Estimates for ideal, clean interfaces

According to ML-r²SCAN+rVV10, Pbcn W2C(010) on Pm-3m VIr3(111) has a work of interfacial separation of 5.47 J m⁻². At the ML-r²SCAN+rVV10 level, Pm-3m ThTe(111) on Pm-3m TmIn3(100) shows a work of interfacial separation of 1.96 J m⁻². At the ML-r²SCAN+rVV10 level, orthorhombic ScGe2(010) grown on orthorhombic RuGa2(111) (remark: this method failed a lab check: work of separation) shows a work of interfacial separation of 2.36 J m⁻². At the ML-r²SCAN+rVV10 level, tetragonal AgYTe2(101) grown on rhombohedral Cs2O(0001) shows a work of interfacial separation of 0.33 J m⁻². At the ML-r²SCAN+rVV10 level, cubic PtIn2(111) grown on cubic Fe4N(100) shows a work of interfacial separation of 2.68 J m⁻². At the ML-r²SCAN+rVV10 level, Pm-3m Sc3InN(100) on I41/amd MoB(001) shows a work of interfacial separation of 4.06 J m⁻². According to ML-r²SCAN+rVV10, cubic LaMg(100) grown on tetragonal Ca4P2O(001) (remark: this method failed a lab check: work of separation) has a work of interfacial separation of 0.94 J m⁻². At the ML-r²SCAN+rVV10 level, cubic Al(110) grown on rhombohedral Zr3O(10-11) shows a work of interfacial separation of 3.11 J m⁻². At the ML-r²SCAN+rVV10 level, Zn(0001) on a bismite-type Bi2O3(010) substrate (remark: this method failed a lab check: a work of adhesion's change between two substrates) shows a work of separation (WoS) of 0.53 J m⁻². At the ML-r²SCAN+rVV10 level, hexagonal Mg(10-11) grown on trigonal Ti2O(01-11) shows a work of interfacial separation of 1.87 J m⁻². According to ML-r²SCAN+rVV10, cubic GaAs(110) grown on tetragonal BaSrTi2O6(100) [perovskite (110)] has a work of interfacial separation of 1.2 J m⁻². According to ML-r²SCAN+rVV10, P41212 Ti5Si4(101) on Pm-3m TmIn3(110) has a work of interfacial separation of 2.41 J m⁻².